Rough figures, taken from calculations and perturbed at random

approximate HSE06 predicts that Mg in place of one Al atom paired with Zn at an Al site in alpha-Al2O3 has an energy released by the reaction Mg_Al(0) + Zn_Al(0) → Mg_Al–Zn_Al(0) of 0.6 eV.
approximate HSE06 predicts that a complex of substitutional tin on the silicon sublattice and a Cu_i interstitial in quartz (SiO2) (P3221) has a binding energy with pair and constituents neutral of 1.84 eV.
approximate HSE06 gives a V_O vacancy in HfZrO4 (Pc) (an ordered alloy) a transition level for 0/-1 relative to the VBM of 5.36 eV.
approximate HSE06 gives C occupying one O site as a nearest neighbour of a single H interstitial in ferroelectric orthorhombic HfO2 (remark: the host may rearrange around C_O–H_i(+7); C_O–H_i(+7) may not be converged; C_O–H_i(+5) may not be converged) a transition level above valence band (+7/+5) of 1.33 eV.
approximate HSE06 predicts that a complex of a B atom occupying a Ga site and an extra, interstitial Be atom in wurtzite GaN (P63mc) has a binding energy (attraction positive) for B_Ga(0) + Be_i(+2) + 2 e⁻ → B_Ga–Be_i(0) of 1.77 eV.
approximate HSE06 gives Be substituting for Si in the first coordination shell of an interstitial H atom in 4H-SiC a complex binding energy with E_F at the conduction band's bottom of 0.39 eV.
approximate HSE06 gives substitutional Sb on the Ge sublattice beside a P_Ge substitution in diamond-cubic Ge an equilibrium binding energy at mid-gap of -0.52 eV.
approximate HSE06 gives one Mg atom in place of a host Zr atom paired with Y substituting for Zr at nearest-neighbour distance in m-ZrO2 a binding energy (attraction positive) for Mg_Zr(0) + Y_Zr(-1) → Mg_Zr–Y_Zr(-1) of 0.07 eV.
approximate HSE06 gives the Ti_Ga-Zn_Ga pair in β-Ga2O3 a 0/-1 level, VBM-referenced of 4.35 eV.